## Ru2 Sn1 Ta1 (I4/mmm, No. 139), neutral Ru vacancy (VRu), ruthenium chemical potential at its upper limit
ML-r2SCAN results
formation energy E$_f$: 0.9 eV

## GeSi3C4 (Pmn21)
ML-r2SCAN results
shear modulus G: 191 GPa